These calculated values have been blurred a little, so none is exact

Compound	Symmetry	System	Functional	Remark	Result
monoclinic HfO2	P21/c	C on O's site next to F on O's site	approximate HSE06	C_O–F_O(+7) has rearranged away from the named sites; C_O–F_O(+7) may not be converged; C_O–F_O(+5) may not be converged	transition level ε(7+/5+) measured from the VBM 2.09 eV
2H-Se2W	-	phosphorus atom occupying a selenium lattice site next to a niobium atom occupying a tungsten lattice site	approximate HSE06	-	transition level ε(1−/2−) measured from the VBM 0.59 eV